Neural-network predictions for real and hypothetical materials

We ran ML-hybrid DFT (HSE06) on the (20-3) surface of La2SrO4 (C2/m) (from the bulk band edges) and found that its VBM depth below vacuum is 5.44 eV.
We ran ML-r²SCAN+U on Na2FeGeSi2Te9 (P-1, #2) and found that its estimated band-gap energy is 0.62 eV.
We ran ML-r²SCAN+rVV10 on Ba5Se3 (P6_3/mcm, #193) (remark: without LO-TO splitting) and found that its maximum zone-center phonon frequency (no LO-TO splitting) is 134 cm⁻¹.
We ran ML-r²SCAN+U on CsBi2FeO6 (R3, #146) and found that its me* is 0.94 mₑ.
When cubic BaO(100) deposited on cubic ZnSe(110) is calculated with ML-r²SCAN+rVV10 (remark: this method failed a lab check), the work of separation (WoS) is 0.50 J/m^2.
When the ZnO–Al0.3125Ga0.6875N heterointerface on GaN(10−10) is calculated with ML-HSE06 with spin–orbit coupling (remark: this method failed a lab check), the electron barrier from ZnO into Al0.3125Ga0.6875N is 0.67 eV.
We ran ML-r²SCAN+U on Sn2CoAlO6 (P1) and found that its me* is 0.36 mₑ.
We ran ML-r²SCAN+rVV10 with HSE06 band edges on MgCu2-type ZrW2(100) on a cubic BeSe(100) substrate (remark: this method failed a lab check) and found that its ΦBn is 1.56 eV.